- Pb2NbO2(SeO3)2F (P2_1), oxygen antisite on the fluorine site: ML-hybrid DFT (HSE06) (remark: further charges may be stable) (0/-) thermodynamic transition level above the valence band edge 0.9 eV
- W2MoS6 (Cmcm), Nb on Mo's site: ML-r2SCAN+rVV10 with HSE06 band edges (remark: further charges may be stable) (0/-) thermodynamic transition level above the valence band edge 0.1 eV